Estimates, from a fitted model

Each compound, then its ML-estimated thermal conductivity [W/(m K)]
Bi1 In2 Sb1 Se6, 0.53
Hf4 Se4 Si1 (Pbam, #55), 4.22
Lu0.1LiY0.9F4, 4.90
O4 Sc2 Zn1, 8.7
Ag12 Sb4 Se13, 0.248
Fe1 Ga1 In1 O4, 6.3
K1 O6 Tb1 Ti2, 2.58
O1 P1 Se2 Sm1, 1.51